Surrogate-model predictions

Within estimated r²SCAN+rVV10, In (101) deposited on KCl (110) (rock salt structure) (remark: this method failed a lab check: a work of adhesion's change between two substrates) is found to have a work of separation of 0.3 J/m².
Within estimated r²SCAN+rVV10, R-3 ZnPdF6 (01-12) on top of P63mc BeO (0001)A is found to have a work of separation of 0.9 J/m².
P63/mmc AuSn (10-10) on top of P4/mmm MnPd (001) was studied in estimated r²SCAN+rVV10, where its work of separation equals 2.5 J/m².
Within estimated r²SCAN+rVV10, P42/ncm AuBr (001) on top of Fm-3m CaF2 (110) is found to have a work of separation of 0.2 J/m².
Pnma Sb2Se3(100) on P-43m Cu3NbSe4(110) was studied in estimated r²SCAN+rVV10, where its work of separation equals 0.5 J/m².
Within estimated r²SCAN+rVV10, Fm-3m Co(100) on Pc Ag2ZnSiO4(010) (remark: this method failed a lab check: work of separation) is found to have a work of separation of 1.7 J/m².
Within estimated r²SCAN+rVV10, Pnma Pt2Ge3(201) on Pnma NiGe(011) is found to have a work of separation of 2 J/m².
Within estimated r²SCAN+rVV10, R-3m HgIn(01-12) on R-3 BaSnF6(01-12) (remark: this method failed a lab check: work of separation) is found to have a work of separation of 0.5 J/m².
Within estimated r²SCAN+rVV10, P3121 GeO2 (10-11) on top of Fm-3m NaCl (110) is found to have a work of separation of 0.7 J/m².
Within estimated r²SCAN+rVV10, Zr(0001) on NbB(010) (CrB structure) (remark: this method has passed no lab check, and failed one on pairs that react) is found to have a work of separation of 4.4 J/m².
I-4 Ni3P(100) on Fm-3m Pd(111) was studied in estimated r²SCAN+rVV10, where its work of separation equals 3.5 J/m².
Cmcm ZrSi (111) on top of I41md TaAs (103) was studied in estimated r²SCAN+rVV10, where its work of separation equals 2 J/m².